These calculated values have been blurred a little, so none is exact.

Approximate DFT-r2SCAN transition level ε(+5/+3) measured from the VBM for a complex of a tungsten substitutional on hafnium and a nitrogen substitutional on oxygen in ordered Hf$_{0.5}$Zr$_{0.5}$O$_2$ (Pc, No. 7, an ordered alloy) (remark: N_O–W_Hf(+5) may not be converged; a level of N_O–W_Hf may be missing): about 0.73 eV.
Approximate DFT-r2SCAN transition level ε(−2/−3) measured from the VBM for a complex of a zinc substitutional on tin and a gallium substitutional on tin in tetragonal rutile SnO$_2$: 1.33 eV.
The transition level ε(0/−1) measured from the VBM that approximate DFT-HSE06 assigns to a zinc vacancy in zinc telluride ZnTe is 1.0 eV.
Property: transition level ε(0/−2) measured from the VBM; system: a complex of oxygen in an interstitial position and a germanium substitutional on silicon in 4H-SiC; approximate DFT-r2SCAN value: 2.14 eV.
We report the approximate DFT-HSE06 transition level ε(+1/0) measured from the VBM for C on O's site next to Ca on Ga's site in beta-Ga2O3 (C2/m) (remark: the host may rearrange around C_O–Ca_Ga(+1)) as about 2.75 eV.
When a complex of hydrogen in an interstitial position and a magnesium substitutional on titanium in anatase TiO$_2$ (remark: the host may rearrange around Mg_Ti–H_i(+1)) is treated with approximate DFT-r2SCAN, the transition level ε(+1/−1) measured from the VBM is 0.5 eV.
[approximate PBE0] The transition level ε(−1/−3) measured from the VBM for a complex of an oxygen substitutional on nitrogen and a carbon substitutional on boron in c-BN (remark: C_B–O_N(-3) has rearranged away from the named sites; some electrons of C_B–O_N(-3) may be the host's own) is 6.5 eV.
The approximate DFT-r2SCAN transition level ε(0/−1) measured from the VBM for a complex of a carbon substitutional on nitrogen and a boron substitutional on gallium in gallium nitride GaN is 0.6 eV.
Evaluating the transition level ε(0/−1) measured from the VBM for a complex of a scandium substitutional on titanium and a magnesium substitutional on titanium in tetragonal TiSrO$_3$ (I4/mcm, No. 140) (remark: sensitive to the host's soft mode; the perfect host can distort, which the reference lacks; Mg_Ti–Sc_Ti(0) has rearranged away from the named sites; the host may rearrange around Mg_Ti–Sc_Ti(0); Mg_Ti–Sc_Ti(-1) has rearranged away from the named sites; the host may rearrange around Mg_Ti–Sc_Ti(-1)) with approximate DFT-HSE06 gives about 0.36 eV.
